However they are worded, all statements below give machine-learned estimates of the named method's results, not calculations or measurements. Some random noise has been added.

Entry for the Co(0001)/TiN(110) (rock salt structure) junction incorporating P at an areal density of 3.2 nm^-2 (remark: this method has passed no lab check, and failed one on pairs that react): surrogate r2SCAN+rVV10 relaxed separation work (lower of the values for leaving the impurity on the film or on the substrate) = about 2.6 J/m2.
Next is the Mg-on-Si substitution in the interfacial region of amorphous Sc0.9Hf0.1O1.55/Si(001) (remark: an idealized interface; a learned potential made the glass), where surrogate r2SCAN puts the best-site segregation energy (interface minus semiconductor interior) at -2.19 eV.
The surrogate HSE06 value of the pairing energy (isolated neutral defects minus neutral pair, positive if bound) for the Fe interstitial adjacent to an interstitial Pt atom in bulk 2H-MoS2 is 1.3 eV.
This section concerns silicon containing interstitial Ru attached to the vacancy-centred S4V cluster, whose interstitial trapping energy (energy before capture minus energy after, neutral charge states throughout) in surrogate HSE06 is 1.2 eV.
